Estimated by a model fitted to DFT

With surrogate r2SCAN+rVV10, we obtain for Ir₃Si(110) [I4/mcm]/TiO₂(101) [I4₁/amd] (remark: this method failed a lab check: work of separation) a work of separation W_sep of 1.57 J/m².

Calculations on Co₂FeAl(111) [Fm3̄m]/SnF₄(001) [I4/mmm] with surrogate r2SCAN+rVV10 (remark: this method failed a lab check: work of separation) yield a work of separation W_sep of 1.17 J/m².

With surrogate r2SCAN+rVV10, we obtain for CsPbBr₃(100) [Pm3̄m]/SnSe(010) [Cmcm] a work of separation W_sep of 0.38 J/m².

With surrogate r2SCAN+rVV10, we obtain for Ru₄Si₃(001) [Pnma]/TlInS₂(101̄0) [P6₃/mmc] (remark: this method failed a lab check: work of separation) a work of separation W_sep of 1.22 J/m².

Calculations on ZrIr₃(111) [Pm3̄m]/Cr₂AlC(0001) [P6₃/mmc] with surrogate r2SCAN+rVV10 yield a work of separation W_sep of 6.07 J/m².

With surrogate r2SCAN+rVV10, we obtain for Zr₃Te(110) [I4̄]/ZrGe(110) [Pnma] a work of separation W_sep of 3.49 J/m².

Calculations on MnBi(101̄0) [P6₃/mmc]/In(110) [I4/mmm] with surrogate r2SCAN+rVV10 yield a work of separation W_sep of 1.01 J/m².

With surrogate r2SCAN+rVV10, we obtain for Ta₂B(001) [I4/mcm]/Cs₂HgO₂(101) [I4/mmm] (remark: this method failed a lab check: work of separation) a work of separation W_sep of 0.59 J/m².

Calculations on AgMg(110) on C(0001) (graphite structure) with surrogate r2SCAN+rVV10 (remark: this method failed its lab check) yield a work of separation W_sep of 0.36 J/m².

Calculations on Ru(0001) [P6₃/mmc]/ScPd₃(110) [Pm3̄m] with surrogate r2SCAN+rVV10 yield a work of separation W_sep of 3.69 J/m².

Calculations on Fm-3m Pd(111) on Fm-3m InTe(110) with surrogate r2SCAN+rVV10 yield a work of separation W_sep of 2.27 J/m².

Calculations on YNi₂(110) [Fd3̄m]/NdSe(100) [Fm3̄m] with surrogate r2SCAN+rVV10 yield a work of separation W_sep of 2.03 J/m².